Surrogate-model predictions for materials that may not exist (not simulated directly)

According to ML-DD-RSH-CAM, As_S in calcium disulfide [P2_1/c, monoclinic] (remark: further charges may be stable) has a transition level above valence band (+1/0) of 0.67 eV.
According to ML-HSE, Fe on Y's site in YOF [P21/c] (remark: further charges may be stable) has a transition level above valence band (+1/0) of 0.71 eV.
At the ML-r2SCAN with HSE06 band edges level, F_O in KErO2 [R-3m, rhombohedral] (remark: further charges may be stable; 4f levels left out) shows a transition level above valence band (+1/0) of 5.50 eV.
At the ML-r2SCAN with HSE06 band edges level, C_O in BiTl(BO3)2 [R-3, rhombohedral] (remark: further charges may be stable) shows a transition level above valence band (+1/0) of 1.94 eV.
At the ML-HSE level, C_Al in ordered Ga0.5Al0.5As [R3m, rhombohedral] (remark: further charges may be stable) shows a transition level above valence band (+1/0) of 1.27 eV.
According to ML-r2SCAN with HSE06 band edges, Pt_i in Ni3PdPt2O9 [P3c1, trigonal] (remark: further charges may be stable) has a transition level above valence band (+1/0) of 1.59 eV.
At the ML-r2SCAN with HSE06 band edges level, Li_i in Li2MgSi [P-43m, cubic] (remark: further charges may be stable) shows a transition level above valence band (+1/0) of 0.46 eV.
According to ML-HSE, S on Sb's site in YAl3In6Sb6N4 [Pnnm] (remark: further charges may be stable) has a transition level above valence band (+1/0) of 0.57 eV.
According to ML-r2SCAN+rVV10 with HSE06 band edges, V_Sb in Sr3GaSb3 [Cmce, orthorhombic] (remark: further charges may be stable) has a transition level above valence band (+1/0) of 0.65 eV.
At the ML-r2SCAN with HSE06 band edges level, Mg_Cu in CuVO3 [R-3, rhombohedral] (remark: further charges may be stable) shows a transition level above valence band (+1/0) of 1.20 eV.
According to ML-HSE, H_i in Sr2ScSbO6 [Fm-3m, cubic] (remark: further charges may be stable) has a transition level above valence band (+1/0) of 4.32 eV.
At the ML-r2SCAN with HSE06 band edges level, Cl_O in barium orthoborate [Pnnm, orthorhombic] (remark: further charges may be stable) shows a transition level above valence band (+1/0) of 3.99 eV.
According to ML-HSE, Ga_O in Y2TiO5 [Pnma, orthorhombic] (remark: further charges may be stable) has a transition level above valence band (+1/0) of 3.79 eV.
At the ML-r2SCAN with HSE06 band edges level, Cl on O's site in CaP2O6 [Cc] (remark: further charges may be stable) shows a transition level above valence band (+1/0) of 4.48 eV.
At the ML-r2SCAN with HSE06 band edges level, Se_P in platinum diphosphide [Pa-3, cubic] (remark: further charges may be stable) shows a transition level above valence band (+1/0) of 1.49 eV.
According to ML-DD-RSH-CAM, Fe incorporated on the Er sublattice in ErNaS2 [R-3m] (remark: further charges may be stable; 4f levels left out) has a transition level above valence band (+1/0) of 0.19 eV.